K4In3Ge3O12Br (P-43n) / ML-r²SCAN / distance to the next valence band: 0.00 eV
Sm2TlAsH2O6 (Pna21, no. 33) / ML-r²SCAN / distance to the next valence band: 0.00 eV
MnP4 (Cc, no. 9) / ML-r²SCAN / distance to the next valence band: 0.06 eV
K3Al(PO4)2 (P-3m1, no. 164) / ML-r²SCAN / distance to the next valence band: 0.01 eV